# Output of a DFT surrogate for real and hypothetical materials (not simulated directly)

Crystal	Space group	System	Theory	Remark	Formation energy E_f of the defect with charge 0 for a Fermi level at the top of the valence band [eV]
BaNbSbO6	P-31c	Gd on Ba's site, in the growth that favours it most	ML-r2SCAN with HSE06 band edges	further charges may be stable	1.55
BaTa2O6	P63/mcm	interstitial O, in the growth that favours it most	ML-r2SCAN with HSE06 band edges	further charges may be stable	1.95
Ba4Bi2O	I4mm	Mg on Ba's site, in the growth that favours it most	ML-r2SCAN+rVV10 with HSE06 band edges	further charges may be stable	0.90
HgZn₃Te₄	Pmn2₁	La_Hg, Δμ at the growth limit of lowest defect ΔHf	ML-r2SCAN+rVV10 with HSE06 band edges	further charges may be stable	2.54
Sc₂Te₉	P-1	Nb_Te, Δμ at the growth limit of lowest defect ΔHf	ML-r2SCAN+rVV10 with HSE06 band edges	further charges may be stable	2.92
InSb	F-43m	Inᵢ, Δμ at the growth limit of lowest defect ΔHf	ML-r2SCAN+rVV10 with HSE06 band edges	further charges may be stable	1.39
Cd₄ZnTe₅	R3m	Zn_Cd, Δμ at the growth limit of lowest defect ΔHf	ML-r2SCAN+rVV10 with HSE06 band edges	further charges may be stable	0.00
AgCuHgGeS₄	I-4	Co_Ge, Δμ at the growth limit of lowest defect ΔHf	ML-r2SCAN with HSE06 band edges	further charges may be stable	1.40
CoTe	P4₂/mmc	Hᵢ, Δμ at the growth limit of lowest defect ΔHf	ML-r2SCAN with HSE06 band edges	further charges may be stable	1.37
BaSr2O3	P-3m1	N on O's site, in the growth that favours it most	ML-r2SCAN with HSE06 band edges	further charges may be stable	1.22
SnSi2S6	C2/c	P on Si's site, in the growth that favours it most	ML-r2SCAN+rVV10 with HSE06 band edges	further charges may be stable	1.05
InGa₂Te₃	C2/m	Hᵢ, Δμ at the growth limit of lowest defect ΔHf	ML-r2SCAN+rVV10 with HSE06 band edges	further charges may be stable	1.95
BaB2Se6	Cmce	Cl on Se's site, in the growth that favours it most	ML-r2SCAN with HSE06 band edges	further charges may be stable	1.65
CaBi₆V₄O₂₀	P-1	N_O, Δμ at the growth limit of lowest defect ΔHf	ML-r2SCAN with HSE06 band edges	further charges may be stable	3.47
HfS₂	P-3m1	F_S, Δμ at the growth limit of lowest defect ΔHf	ML-r2SCAN+rVV10 with HSE06 band edges	further charges may be stable	1.12
AgSbS	Pnma	Ag vacancy, in the growth that favours it most	ML-r2SCAN with HSE06 band edges	further charges may be stable	0.59
CaZn3F8	Pm-3m	interstitial F, in the growth that favours it most	ML-r2SCAN with HSE06 band edges	further charges may be stable	1.99
AgGaSe₂	I-42d	Hg_Ga, Δμ at the growth limit of lowest defect ΔHf	ML-r2SCAN with HSE06 band edges	further charges may be stable	0.97
CdZn₄Se₅	I-4m2	Y_Cd, Δμ at the growth limit of lowest defect ΔHf	ML-r2SCAN with HSE06 band edges	further charges may be stable	1.91
Ti₂Ir₂BiAs	Pm	Sn_As, Δμ at the growth limit of lowest defect ΔHf	ML-r2SCAN with HSE06 band edges	further charges may be stable	0.13
Ag₃AsS₄	Pmn2₁	N_S, Δμ at the growth limit of lowest defect ΔHf	ML-r2SCAN with HSE06 band edges	further charges may be stable	3.62
K5SnAs3	P21/c	Sn on As's site, in the growth that favours it most	ML-r2SCAN with HSE06 band edges	further charges may be stable	0.70
Ba₂SnO₄	I4/mmm	Sr_Ba, Δμ at the growth limit of lowest defect ΔHf	ML-r2SCAN with HSE06 band edges	further charges may be stable	0.26
CdGeAs2	I-42d	interstitial H, in the growth that favours it most	ML-r2SCAN+rVV10 with HSE06 band edges	further charges may be stable	1.59
SbAs₃S₆	P2₁/m	B_S, Δμ at the growth limit of lowest defect ΔHf	ML-r2SCAN+rVV10 with HSE06 band edges	further charges may be stable	2.61
MgYPS	R3m	V_Y, Δμ at the growth limit of lowest defect ΔHf	ML-r2SCAN with HSE06 band edges	further charges may be stable	4.14
AgGa3P2Se2	P-4m2	Se vacancy, in the growth that favours it most	ML-r2SCAN with HSE06 band edges	further charges may be stable	1.49
Nb8PN7O8	P4/n	O on N's site, in the growth that favours it most	ML-r2SCAN with HSE06 band edges	further charges may be stable	0.27
Mg₂P₂O₇	C2/m	C_O, Δμ at the growth limit of lowest defect ΔHf	ML-r2SCAN with HSE06 band edges	further charges may be stable	4.47
Ir₃Si₅	P2₁/c	B_Si, Δμ at the growth limit of lowest defect ΔHf	ML-r2SCAN with HSE06 band edges	further charges may be stable	1.52
SiS2	P21/c	Au on S's site, in the growth that favours it most	ML-r2SCAN with HSE06 band edges	further charges may be stable	1.78
La₅AgS₈	I-4	Li_S, Δμ at the growth limit of lowest defect ΔHf	ML-r2SCAN with HSE06 band edges	further charges may be stable	2.51